Neural-network predictions for known or invented materials.

I-42d CuAlS2(101) on P-4m2 Ga2AsP(112) [zincblende (110)] by ML-r2SCAN+rVV10 (remark: this method failed a lab check) => work of separation per unit area 0.88 J/m^2
orthorhombic Ba$_{3}$Cu$_{2}$In$_{9}$ (space group Immm, #71) by ML-r²SCAN => modulus of rigidity (G) 24.7 GPa
orthorhombic Ba$_{3}$InSb$_{3}$ (space group Pnma, #62) by ML-r2SCAN+rVV10 => bulk modulus B$_{0}$ 31.0 GPa
monoclinic AgCeF$_{5}$ (space group C2/c, #15), T = 300 K by ML-r²SCAN => k$_{L}$ (no isotope scattering) 1.06 W m-1 K-1
Sc2Mn2Sn2C (space group C2/m), neutral Sn vacancy, Sn-rich by ML-r²SCAN => ΔE$_{f}$ 1.67 eV
K8Zr5Ti5O24 (space group P-3m1) by ML-r²SCAN => modulus of rigidity (G) 72 GPa
tetragonal Mg$_{2}$Zn$_{3}$SeS$_{4}$ (space group I$\bar{4}$m2, #119), Al replacing Zn by ML-HSE06 (remark: further charges may be stable) => (1+/0) donor level above the valence band 3.47 eV
Ge$_{30}$Si$_{44}$Te$_{26}$ glass by ML-r²SCAN (remark: a learned potential made the glass) => zero-frequency dielectric constant 17.8